Estimated by a model fitted to DFT

Within ML-estimated r2SCAN+rVV10, Fm-3m LaH2(111) on Fm-3m Pt(100) is found to have a W_sep of 4.04 J/m². Within ML-estimated r2SCAN+rVV10, ZrB2(10-11)/Ca4As2O(001) (remark: this method failed a lab check: work of separation) is found to have a W_sep of 1.81 J/m². TiAl(101)/TaIrTe4(001) was studied in ML-estimated r2SCAN+rVV10, where its W_sep equals 1.09 J/m². Within ML-estimated r2SCAN+rVV10, Cu3Au(100)/Ca4Sb2O(001) (remark: this method failed a lab check: work of separation) is found to have a W_sep of 1.48 J/m². Pt2Ge(10-10)/BaMoO4(112) was studied in ML-estimated r2SCAN+rVV10 (remark: this method failed a lab check: work of separation), where its W_sep equals 0.68 J/m². Within ML-estimated r2SCAN+rVV10, Ni(111)/ZrSi2(021) is found to have a W_sep of 3.65 J/m². Within ML-estimated r2SCAN+rVV10, Fd-3m LaPt2(111) on Fm-3m Co2MnSi(211) is found to have a W_sep of 3.05 J/m². Within ML-estimated r2SCAN+rVV10, Mg(0001) on top of litharge-structured PbO(001) (remark: this method failed a lab check: a work of adhesion's change between two substrates) is found to have a W_sep of 0.32 J/m². Within ML-estimated r2SCAN+rVV10, Sr(001) on Ta2C(01−12) (anti-CdI2 structure) (remark: this method has passed no lab check, and failed one on pairs that react) is found to have a W_sep of 1.67 J/m². CaS(100)/CdTe(100) was studied in ML-estimated r2SCAN+rVV10, where its W_sep equals 0.43 J/m². Fm-3m Ag(110) on Pm-3m SrTiO3(100) was studied in ML-estimated r2SCAN+rVV10 (remark: this method failed a lab check: work of separation), where its W_sep equals 1.05 J/m². Within ML-estimated r2SCAN+rVV10, Zr(10-11)/YGe(010) is found to have a W_sep of 2.93 J/m².